Estimated by a model fitted to DFT

Within ML-predicted r2SCAN+rVV10, Ca(111) on MgAl2O4(001) (spinel structure) (remark: this method failed a lab check: a work of adhesion's change between two substrates) is found to have an interfacial work of separation of 0.59 J m⁻².